Rough figures, taken from calculations and perturbed at random

- monoclinic hafnium oxide (space group P2_1/c, monoclinic), Ti–O defect pair (Ti_Hf–O_i): approximate HSE06 E_CBM - E(2+/1+) 4.34 eV
- 4H-silicon carbide (space group P6_3mc, hexagonal), Sc–vacancy defect pair (Sc_Si–V_Si): approximate HSE06 (remark: Sc_Si–v_Si(-3) can rearrange into a lower defect; Sc_Si–v_Si(-4) may not be converged; Sc_Si–v_Si can rearrange into a lower defect) E_CBM - E(3−/4−) 0.28 eV
- monoclinic gallium oxide, Fe–S defect pair (Fe_Ga–S_O): approximate HSE06 (remark: Fe_Ga–S_O(+6) may not be converged; Fe_Ga–S_O(+5) may not be converged; the host may rearrange around Fe_Ga–S_O(+5); the host may rearrange around Fe_Ga–S_O(+6)) E_CBM - E(6+/5+) 3.48 eV
- alpha-quartz SiO2 (space group P3221), Mg on Si's site next to S on O's site: approximate HSE06 E_CBM - E(1−/2−) 3.57 eV